Estimates for ideal, clean interfaces

rhombohedral CaCN<sub>2</sub>(01-12) covered by cubic GaN(110)
functional: ML-estimated r²SCAN+rVV10
ideal work of separation: 1 J m-2

hexagonal CdS(11-20) covered by fcc Co(110)
functional: ML-estimated r²SCAN+rVV10
remark: this method failed a lab check: work of separation
ideal work of separation: 1.8 J m-2

bcc Mo(100) covered by α-Ti<sub>3</sub>SiC<sub>2</sub>(0001)
functional: ML-estimated r²SCAN+rVV10
ideal work of separation: 5.5 J m-2

cubic BAs(110) covered by antifluorite Ir<sub>2</sub>P(111)
functional: ML-estimated r²SCAN+rVV10
remark: this method failed a lab check: work of separation
ideal work of separation: 2.8 J m-2

rhombohedral RbNdSe<sub>2</sub>(10-14) covered by tetragonal Hf<sub>2</sub>Ge(101)
functional: ML-estimated r²SCAN+rVV10
remark: this method failed a lab check: work of separation
ideal work of separation: 1.2 J m-2

cubic HfB<sub>12</sub>(110) covered by WC-type ZrTe(10-10)
functional: ML-estimated r²SCAN+rVV10
ideal work of separation: 1.4 J m-2

tetragonal Zr<sub>9</sub>S<sub>2</sub>(001) covered by cubic V<sub>3</sub>Sb(100)
functional: ML-estimated r²SCAN+rVV10
ideal work of separation: 3.9 J m-2

trigonal SrMg<sub>2</sub>Sb<sub>2</sub>(0001) covered by hexagonal Hf<sub>5</sub>Ge<sub>3</sub>(0001)
functional: ML-estimated r²SCAN+rVV10
remark: this method failed a lab check: work of separation
ideal work of separation: 2.3 J m-2

α-Ta(100) covered by orthorhombic Cu<sub>2</sub>SnTe<sub>3</sub>(010)
functional: ML-estimated r²SCAN+rVV10
ideal work of separation: 2.9 J m-2

trigonal IrGe<sub>4</sub>(0001) covered by trigonal TiSe<sub>2</sub>(0001)
functional: ML-estimated r²SCAN+rVV10
ideal work of separation: 1 J m-2

rhombohedral RbSmSe<sub>2</sub>(0001) covered by orthorhombic SrSn(010)
functional: ML-estimated r²SCAN+rVV10
remark: this method failed a lab check: work of separation
ideal work of separation: 0.3 J m-2

I4/mcm TiSb2(112) on P63mc ZnO(0001)A
functional: ML-estimated r²SCAN+rVV10
remark: this method failed a lab check: work of separation
ideal work of separation: 1.9 J m-2